Learned estimates of DFT results for possibly hypothetical materials

ML-DFT (r2SCAN) run on BPO4(11-24) surface [P3121, no. 152] finished: specific surface energy = 1.01 J/m2